ML-r²SCAN+U predicts that KVO5As [Pna2_1] has a hole effective mass of 10.7 mₑ.

ML-r²SCAN+rVV10 predicts that Cd4Ca7Sb4Te5 [R-3m] has a hole effective mass of 0.36 mₑ.

ML-r²SCAN+U predicts that Ni3Mg2Ge5O15 [P4_3] has a hole effective mass of 13.3 mₑ.

ML-HSE06 with spin-orbit coupling where it matters, averaged at 300 K, over all directions predicts that CaAl2Te4 [I422] has a direction-averaged hole mass from HSE06 of 0.49 mₑ.

ML-r²SCAN gives Lu2O2Te [I4/mmm] a hole effective mass of 0.41 mₑ.

ML-r²SCAN gives Li2Ti4H7Pb9O20 [Pc] a hole effective mass of 6.5 mₑ.

ML-r²SCAN+rVV10 gives Ca5MnSe6 [C2/m] a hole effective mass of 2.95 mₑ.

ML-r²SCAN+rVV10 predicts that Cs2Cu2Se7 [P-1] has a hole effective mass of 2.83 mₑ.

ML-r²SCAN+U predicts that TaCoBiC3O9 [P4] has a hole effective mass of 8.2 mₑ.

ML-r²SCAN gives NiCaSrF6 [P-31c] a hole effective mass of 42 mₑ.

ML-r²SCAN predicts that silver hexafluoroantimonate [R-3] has a hole effective mass of 9.6 mₑ.

ML-r²SCAN predicts that Y8Ho2SeO14 [I4mm] has a hole effective mass of 1.61 mₑ.

ML-r²SCAN+rVV10 gives Te20Tl8Br2O2 [P-1] a hole effective mass of 0.68 mₑ.

ML-r²SCAN predicts that TiNa3CsSe4 [P-1] has a hole effective mass of 3.6 mₑ.

ML-r²SCAN gives Sc2H3P3O9 [P6_3/m] a hole effective mass of 9.6 mₑ.

ML-r²SCAN predicts that strontium arsenate [C2/c] has a hole effective mass of 7.6 mₑ.

ML-r²SCAN+rVV10 predicts that ZrBe8Ge7N16 [C2/c] has a hole effective mass of 1.44 mₑ.

ML-r²SCAN predicts that ZnSnO3 [R-3c] has a hole effective mass of 2.59 mₑ.

ML-r²SCAN+rVV10 gives Zn2SnSeSCl4 [Pmm2] a hole effective mass of 1.08 mₑ.

ML-r²SCAN predicts that MoNbSr2N5 [Cmc2_1] has a hole effective mass of 2.00 mₑ.

ML-r²SCAN+rVV10 gives Zn2CdS3 [Cmc2_1] a hole effective mass of 1.07 mₑ.

ML-r²SCAN gives Pb2AsO4I [P2_1/c] a hole effective mass of 1.66 mₑ.

ML-r²SCAN+rVV10 predicts that BiGa15As16 [I-43m] has a hole effective mass of 0.56 mₑ.

ML-r²SCAN gives FeMg2CaH8 [Cc] a hole effective mass of 11.9 mₑ.